{"compound": "Al2O4Zn (100) surface", "space_group": "Fd-3m", "method": "an ML model of the study of adsorption in HSE06+D4 (starting from r2SCAN's structures)", "HSE06-D4 adsorption energy of OH [eV]": 1.26}